C2HfSe2Th2 [I4/mmm] by ML-DFT (r2SCAN) => magnetic moment 0.000 μB/atom
LaMg3Rh2 [P6/mmm] by ML-DFT (r2SCAN) => magnetic moment 0.000 μB/atom